However they are worded, all statements below give machine-learned estimates of the named method's results, not calculations or measurements. Some random noise has been added.

We consider the RhSi/Si (100) heterointerface hosting As substituting for Si (remark: an idealized interface), for which the ML-r2SCAN meta-GGA bulk-to-interface transfer energy (dopant energy at the best interface site minus that in the semiconductor) is -0.71 eV.
We consider an interstitial Na atom placed at the ZrRh3-on-Si (100) interface (remark: an idealized interface), for which the ML-r2SCAN meta-GGA best-site segregation energy is -1.60 eV.
Question: For a substitutional Zn atom at the interface between a-Al2Mg2O5 and Si (100) (remark: an idealized interface; a learned potential made the glass), what is the segregation energy (minimum dopant energy over interface sites minus its energy within the semiconductor) in ML-r2SCAN meta-GGA? Answer: -0.40 eV.
Question: For In occupying one Si site in the interfacial region of TiAl (L10)/Si (100) (remark: an idealized interface), what is the segregation energy per atom (most stable interface position minus a position inside the semiconductor) in ML-r2SCAN meta-GGA? Answer: -1.3 eV.
The ML-r2SCAN meta-GGA data give the interfacial segregation energy for a single Al atom replacing Ge at the interface of Zr on Ge (100) (remark: an idealized interface) as -1.05 eV.
The interfacial dopant segregation energy obtained with ML-r2SCAN meta-GGA for the Sc interstitial at the Si (111) face beneath a layer of Rh (remark: an idealized interface) is -3.2 eV.
Next is the W interstitial at the SiGe (110) face beneath a layer of Pt7Cu (remark: an idealized interface), where ML-r2SCAN meta-GGA puts the interfacial segregation energy (energy at the preferred interface site, taking the semiconductor interior as zero) at -2.49 eV.
For a system consisting of a single Be atom replacing Si at the interface that Si (110) forms with Zn (remark: an idealized interface), the ML-r2SCAN meta-GGA segregation energy per atom (most stable interface position minus a position inside the semiconductor) is -1.55 eV.
ML-r2SCAN meta-GGA | Se at a site normally held by Si at the interface between ZrCu5 and Si (111) (remark: an idealized interface) | segregation energy (energy change on moving the dopant from inside the semiconductor to its most stable interface site) | about -2.0 eV
For one Mn atom in an interstitial position at the buried interface of Cr-covered Si (111) (remark: an idealized interface), the ML-r2SCAN meta-GGA minimum segregation energy (interface minus semiconductor interior, at the most favourable site) is about -3.4 eV.
The bulk-to-interface segregation energy that ML-r2SCAN meta-GGA assigns to an extra Cu atom between lattice sites where BaGe6 meets Si (100) (remark: an idealized interface) is -1.9 eV.
For the HfH2/Si (111) heterointerface hosting substitutional Be (remark: an idealized interface), ML-r2SCAN meta-GGA gives the segregation energy as -1.2 eV.
Within ML-r2SCAN meta-GGA, the dopant segregation energy (best interface site relative to the semiconductor interior, negative if the interface is preferred) for an extra C atom between lattice sites at the interface of Si (100) with an overlayer of NbRh3 (remark: an idealized interface) comes to -1.7 eV.
For Bi on the Si sublattice sitting between the WGe2 (MoSi2 type) film and the Si (100) surface (remark: an idealized interface), the segregation energy (best interface site versus semiconductor bulk, negative values favour pile-up) at the ML-r2SCAN meta-GGA level of theory is about -1.12 eV.
For the solute segregation energy (energy with the dopant at its preferred interface site less that with it in the semiconductor) for an interstitial B atom where WSi2 meets Si (100) (remark: an idealized interface), the ML-r2SCAN meta-GGA value is -3.5 eV.
Our ML-r2SCAN meta-GGA estimate of the minimum segregation energy (interface minus semiconductor interior, at the most favourable site) for one Nb atom in an interstitial position at the plane of contact between a-In0.8Nb0.2O1.7 and Si (100) (remark: an idealized interface; a learned potential made the glass) is -0.88 eV.
Entry for the LaGe (relaxed from COD 7222537)/Si (100) interface with an extra Co atom between lattice sites (remark: an idealized interface): ML-r2SCAN meta-GGA minimum segregation energy (interface minus semiconductor interior, at the most favourable site) = -1.5 eV.
